crystal	symmetry	theory	remark	predicted band gap [eV]
Sr6LaMn(BO3)6	P-1	ML-HSE	-	3.06
BiAsTeSeS	R3m	ML-HSE	-	0.87
KPaWO₃F₆	P2₁/m	ML-HSE	-	5.45
Cd4PS2Cl	I-4	ML-HSE	-	1.92
CoNb₄S₂Se₆	C2/m	ML-HSE	-	0.00
Mg₂Nb₂O₇	Iba2	ML-HSE	-	4.29
Ca2Zn5O7	I4/mmm	ML-HSE	-	2.66
Co2Ge3TeS3	R-3	ML-evGW0	-	0.94
SrMg₂O₃	C2/m	ML-HSE	-	5.02
Mg₂SnF₈	C2/m	ML-HSE	-	6.99
BaInTe₂O₇	Ama2	ML-HSE	-	2.08
BiSI	Pnma	ML-HSE	-	2.33
K3Mo2Br9	P63/m	ML-HSE	-	3.09
Mo2MgH2S2	I4/mmm	ML-HSE	-	0.94
Ta₆NiH₆	C2/m	ML-HSE	-	0.00
FrCsMgH₄	I4/mmm	ML-HSE	-	3.61
O5Ga3Al2	Cmcm	ML-HSE	-	0.00
HfSnF₆	C2/m	ML-HSE	-	5.48
Mg₂Cd₂Te₃S	Pmm2	ML-HSE	-	2.10
HgGaBTe₄	I-4	ML-HSE06+D3	-	1.66
CaSn₃Ta₂O₁₂	P2₁/m	ML-HSE	-	4.16
Ca₃ZnCu₄Ge₈O₂₄	P-1	ML-DD-r2SCANH with spin-orbit coupling	-	5.06
Y₁₂AgTi₃O₂₈	P2	ML-HSE	-	1.68
GdDyO3	R-3c	ML-HSE	4f levels left out	5.72